Surrogate-model predictions

We ran surrogate r2SCAN+rVV10 on a RuAl(110) coating on TiSi-ended Ti₅Si₃(0001) (remark: this method has passed no lab check, and failed one on pairs that react) and found that its interfacial cleavage energy is 4.2 J m⁻².
When cubic AuZn(111) on an orthorhombic ZrTe₅(010) substrate is calculated with surrogate r2SCAN+rVV10, the work of separation (WoS) is 0.6 J m⁻².
We ran surrogate r2SCAN+rVV10 on hexagonal MgB₂(101̄1) on a hexagonal LaCu₂(101̄1) substrate and found that its work of separation (WoS) is 2.3 J m⁻².
We ran surrogate r2SCAN+rVV10 on cubic HfW₂(100) on a trigonal Ta₂C(0001) substrate and found that its work of separation (WoS) is 5.1 J m⁻².
We ran surrogate r2SCAN+rVV10 on B2 TbMg(110) on a wurtzite-derived Zn₂PN₃(100) substrate (remark: this method failed a lab check: work of separation) and found that its work of separation (WoS) is 2.3 J m⁻².
When tetragonal Mo₂B(211) on a fcc Pt(100) substrate is calculated with surrogate r2SCAN+rVV10, the work of separation (WoS) is 5.2 J m⁻².
We ran surrogate r2SCAN+rVV10 on cubic TmMg(100) on an orthorhombic NiGe(011) substrate and found that its work of separation (WoS) is 3.3 J m⁻².
We ran surrogate r2SCAN+rVV10 on P6/mmm YGa2(11-20) on Fm-3m Ag(111) and found that its work of separation (WoS) is 2 J m⁻².
When orthorhombic Pd₃B(001) on a tetragonal Pd₄Se(110) substrate is calculated with surrogate r2SCAN+rVV10, the work of separation (WoS) is 3.3 J m⁻².
We ran surrogate r2SCAN+rVV10 on Ibam V6Si5(110) on P-3m1 SrMg2Bi2(10-11) (remark: this method failed a lab check: work of separation) and found that its work of separation (WoS) is 1.5 J m⁻².
When hcp Tl(0001) on a rhombohedral MnTiO₃(0001) substrate is calculated with surrogate r2SCAN+rVV10 (remark: this method failed a lab check: work of separation), the work of separation (WoS) is 0.8 J m⁻².
We ran surrogate r2SCAN+rVV10 on I4/mmm Gd2BiO2(103) on Pnma TiB(001) and found that its work of separation (WoS) is 2.8 J m⁻².
We ran surrogate r2SCAN+rVV10 on tetragonal AgGaSe₂(101) on an orthorhombic RbO(001) substrate and found that its work of separation (WoS) is 0.3 J m⁻².
When η′-Cu₆Sn₅(100) on a cubic NbO(110) substrate is calculated with surrogate r2SCAN+rVV10, the work of separation (WoS) is 2 J m⁻².
When bcc Nb(100) on a cubic BaS(100) substrate is calculated with surrogate r2SCAN+rVV10 (remark: this method failed a lab check: work of separation), the work of separation (WoS) is 1.1 J m⁻².
We ran surrogate r2SCAN+rVV10 on Td-WTe₂(001) on an α-CdP₂(100) substrate (remark: this method failed a lab check: work of separation) and found that its work of separation (WoS) is 0.3 J m⁻².